1. Ti<sub>5</sub>PS<sub>4</sub> (P-6m2, no. 187): ML-r2SCAN elastic shear modulus 98 GPa
2. VFI (Pnma, no. 62): ML-r2SCAN+rVV10 elastic shear modulus 15.0 GPa
3. Hf<sub>3</sub>Ga<sub>6</sub>Cu<sub>6</sub>Te<sub>8</sub>Ru<sub>3</sub> (I4/mmm, no. 139): ML-PBEsol elastic shear modulus 37.9 GPa
4. Ta2W15In2Sb (P4/nmm): ML-r2SCAN elastic shear modulus 88 GPa
5. Nb<sub>6</sub>MoSn (Pm-3, no. 200): ML-r2SCAN elastic shear modulus 82 GPa
6. Er<sub>4</sub>Co<sub>3</sub>NiGe<sub>8</sub> (P4/mmm, no. 123): ML-r2SCAN elastic shear modulus 59 GPa
7. VPd<sub>2</sub>Pt<sub>6</sub> (C2/m, no. 12): ML-r2SCAN elastic shear modulus 86 GPa
8. Y<sub>3</sub>AlSn<sub>3</sub>Au<sub>7</sub> (C2/m, no. 12): ML-r2SCAN elastic shear modulus 28.7 GPa